Machine-learning estimates, not calculations

Crystal  Method  Interfacial work of separation [J/m2]
cubic CuAu<sub>3</sub>(110)/hexagonal BaAg<sub>5</sub>(0001)  ML-predicted r2SCAN+rVV10  2.29